Estimates, from a fitted model

For each compound: ML-estimated band gap [electron volts]; ML-estimated thermal conductivity [W/(m K)]; ML-estimated shear modulus μ [GPa]
indium gallium nitride (In0.91Ga0.09N) 1.1, 33.9, 61
Ag2ZnSn0.4W0.6Se4 1.3, 0.424, 14.3
AgAsSeO (Fm-3m) 1.5, 0.72, 24.7
HC3IO3 2.7, 2.32, 6.3
Sb0.21P0.79 0.50, 5.8, 25.3
Ho11Ge2P3N12O10 3.8, 2.88, 75
thallium mercury magnesium selenide (Tl2Hg2.7Mg0.3Se4) 1.5, 0.267, 10.9
potassium cadmium zinc phosphide (KCd3.92Zn0.08P3) 1.1, 1.96, 20.0
Eu2SbCu2S5 1.4, 1.15, 26.8
TlBi2I7 1.8, 0.350, 6.6
potassium rubidium tantalum oxide (K0.97Rb0.03TaO3) (R-3c) 3.6, 10.0, 124
Bi1.34Sb0.58S3.0492O0.0308 1.3, 0.68, 18.2
Rb6GaSb3 0.76, 0.59, 6.9
In3Si5O 0.70, 4.27, 37.7
In0.53Ga0.37Al0.09B0.01As 0.9, 4.39, 34.8
CsSn0.71I3Pb0.29 1.3, 0.305, 7.4
FeBi2I2O11 2.2, 1.85, 41.0
HgCs4S3F 2.8, 0.400, 7.9
strontium tantalum cobalt oxide (Sr3Ta2CoO9) 2.9, 2.30, 76
K2FS3 2.6, 0.98, 8.9
La2Sc0.5Y0.5TaO7 4.2, 1.17, 77
Eu3Ag2Ge2O0.6Se7.4 (I-43d) 1.9, 0.67, 18.8
zinc gallium oxide (Zn1.38Ga0.62O) 1.8, 7.2, 41.7
strontium barium oxide (Sr2.94Ba0.06O4) (Pbam) 3.8, 2.12, 44.5